compound  space group  case  theory  remark  result
La4RuTe2O12  P1  -  ML-HSE06  -  predicted band gap 2.24 eV
Ta$_{3}$HfMo$_{2}$C$_{2}$N$_{4}$  Pm, No. 6  -  ML-r2SCAN  -  bulk modulus B$_{0}$ 334 GPa
Sr$_{2}$Zn$_{8}$SbPt$_{15}$Rh$_{4}$  P4/mmm, No. 123  (Zn_Sb + Sb_Zn) defect complex, charge: 0  ML-r2SCAN  -  formation energy of a close antisite pair 0.12 eV
Ni(111)/YAlO$_{3}$(001)  -  -  ML-r2SCAN+rVV10 with HSE06 band edges  -  electron Schottky barrier 3.55 eV
BeZnCd4Sn4Te10  P21  -  ML-HSE06  -  predicted band gap 1.33 eV
amorphous Ta0.6Zr0.4O2.3 on Si  -  -  ML-r2SCAN with hybrid band edges  a learned potential made the glass; this method failed a lab check  conduction-band offset ΔE$_{c}$ (Ta$_{0.6}$Zr$_{0.4}$O$_{2.3}$ relative to Si) 0.78 eV
1L-phosphorene on a CoSi$_{2}$(111) electrode  -  -  ML-r2SCAN+rVV10 with HSE06 band edges  this method failed a lab check  electron Schottky barrier 0.56 eV
La$_{0.5}$Y$_{0.5}$Al$_{0.5}$Ga$_{0.5}$O$_{3}$/KTaO$_{3}$ interface, coherently strained to (001)-oriented LSAT  -  -  an ML model of a dielectric-dependent hybrid + SOC  this method failed a lab check  conduction-band offset (KTaO$_{3}$ minus La$_{0.5}$Y$_{0.5}$Al$_{0.5}$Ga$_{0.5}$O$_{3}$) -3.12 eV
InAl$_{2}$MnO$_{6}$  R$\bar{3}$, No. 148  -  ML-r2SCAN+U  -  ΔH$_{f}$ -2.64 eV per atom
La$_{2}$Te$_{2}$S  Cmc2$_{1}$, No. 36  300 K  ML-r2SCAN+rVV10  -  isotopically pure lattice thermal conductivity 1.68 W/m·K
glassy S-Ge-Si (22 at.% Ge and 9 at.% Si, balance S)  -  -  ML-r2SCAN+rVV10  a learned potential made the glass  formation energy -0.35 eV per atom
Ru$_{3}$Ta on an a-HfO$_{2}$ substrate, interfacial oxygen 7 nm⁻²  -  -  ML-r2SCAN  a learned potential made the glass; this method failed a lab check  WF_eff 4.91 eV
Fe  Pm-3n  dilute Au solute  ML-r2SCAN  -  enthalpy of solution from the pure element 0.80 eV
Cs$_{2}$MgBr$_{4}$  I4/mmm, No. 139  -  ML-r2SCAN+U+rVV10 and HSE06  -  high-frequency dielectric constant 2.90
Nb$_{2}$VN$_{3}$(102) surface  Pnma, No. 62  -  ML-r2SCAN  -  vacuum work function 3.34 eV
RbIClF  R3m  -  ML-r2SCAN+rVV10  -  electron band mass 0.86 mₑ
Ag$_{2}$BeSiS$_{4}$  Pna2$_{1}$, No. 33  -  ML-r2SCAN  -  electron band mass 0.28 mₑ
glassy HfLaTeON (25.6 at.% Hf, 11.1 at.% La, 1.5 at.% Te, 43.2 at.% O and 18.5 at.% N)  -  -  ML-r2SCAN+rVV10  a learned potential made the glass  mass density ρ$_{m}$ 8.44 g cm⁻³
monoclinic In$_{2}$Si$_{2}$O$_{7}$(110) deposited on tetragonal BaSe$_{3}$(100)  -  -  ML-r2SCAN+rVV10  this method failed a lab check  work of interfacial separation 0.68 J/m^2
1L-SnSe$_{2}$ on a ZrSiTe electrode  -  -  ML-r2SCAN+rVV10  -  W$_{ad}$ (unrelaxed) 0.26 J/m^2
SrIrO$_{3}$  Pnma, No. 62  (Ir_Sr + Sr_Ir) defect complex, charge: 0  ML-r2SCAN  -  formation energy of a close antisite pair 3.69 eV
GaN–a-Hf$_{0.7}$Sn$_{0.3}$O$_{1.71}$N$_{0.19}$ interface  -  -  ML-r2SCAN with hybrid band edges  a learned potential made the glass; this method failed a lab check  conduction-band offset ΔE$_{c}$ (Hf$_{0.7}$Sn$_{0.3}$O$_{1.71}$N$_{0.19}$ relative to GaN) 0.53 eV
LaC$_{2}$/ZnS(001) metal-semiconductor junction  -  -  ML-r2SCAN  -  γ$_{int}$ -1.19 J/m^2
glassy SiScON (24 at.% Si, 14.7 at.% Sc, 43.5 at.% O and 17.8 at.% N)  -  -  ML-r2SCAN  a learned potential made the glass  formation energy -2.60 eV per atom